Estimates, from a fitted model

For each compound: ML-estimated bandgap [electron volts]; ML-estimated atomic volume [Å³/atom]; ML-estimated bulk modulus [GPa]; ML-estimated heat conductivity [W/(m K)]; ML-estimated high-frequency dielectric constant
Rb4HgCl6, 4.25, 32.2, 15, 0.53, 2.56
ErAlS3, 3.21, 21.0, 69, 1.54, 5.8
BaCu2Ge0.5Sn0.5Se4, 1.63, 25.5, 46, 0.67, 7.2
BaH5C3SeO6, 4.04, 11.51, 25, 1.53, 2.99
MnGa1.97Al0.03Se4, 2.58, 24.8, 44, 2.58, 6.4
Zr2Ge4Pb3Se6S9, 1.68, 24.7, 33, 0.66, 8.1
CoSb4P4, 0.36, 21.0, 90, 4.21, 26.2
Na2Cd(SnSe3)2, 2.12, 29.2, 21, 0.88, 5.5